Al2 Cu3 O9 Sc3 [R3m] was studied in ML-r2SCAN shifted to the HSE06 gap, where its direct absorption at 589 nm equals 0.0 per μm.

Within ML-r2SCAN, Sr3Pt8In3 [P4/mmm] is found to have a resistivity times mean free path of 23.9 ×10⁻¹⁶ Ω m².